A fitted model's guesses for real and hypothetical materials (not simulated directly).

We ran ML-r2SCAN on the (100) Ba₄GaAg₂ surface in I4̄m2 and found that its surface energy is 0.4 J/m2.
When a bilayer of SnSb₂Te₄ is calculated with ML-r²SCAN+rVV10 (remark: this method failed a lab check), the work of separation is 0.33 J/m².
We ran ML-r²SCAN+rVV10 on the interface between Mo(110) and B-terminated HfB₂(0001) (remark: this method failed a lab check) and found that its work of separation is 6.1 J/m².
When the (101) NaTlPtO₄ surface in Imma (from the bulk band edges) is calculated with ML-HSE06, the ionization energy is 5.2 eV.